Estimates for ideal, clean interfaces

[ML-estimated r2SCAN+rVV10] Co2Si-structured Ni2Si(100)–CuPd(110) interface (remark: this method has passed no lab check, and failed one on pairs that react): W_sep = 3.56 J m⁻²
[ML-estimated r2SCAN+rVV10] bcc Ta(110) on top of rhombohedral AgScO2(11-20) (remark: this method failed a lab check: work of separation): W_sep = 2.92 J m⁻²
[ML-estimated r2SCAN+rVV10] fcc Al(100) on top of tetragonal Co2B(101): W_sep = 4.15 J m⁻²
[ML-estimated r2SCAN+rVV10] hexagonal Mg(0001) on top of trigonal MgBe2N2(10-11) (remark: this method failed a lab check: work of separation): W_sep = 0.39 J m⁻²
[ML-estimated r2SCAN+rVV10] WC-type MoP(0001) on top of trigonal HfSe2(0001) (remark: this method failed a lab check: work of separation): W_sep = 1.87 J m⁻²
[ML-estimated r2SCAN+rVV10] hexagonal LiPd(0001) on top of rhombohedral B(11-20) (remark: this method failed a lab check: work of separation): W_sep = 2.81 J m⁻²
[ML-estimated r2SCAN+rVV10] orthorhombic ScGe(010) on top of hexagonal TaSi2(10-10): W_sep = 2.52 J m⁻²
[ML-estimated r2SCAN+rVV10] C15 LuIr2(111) on top of cubic ScAs(100): W_sep = 2.58 J m⁻²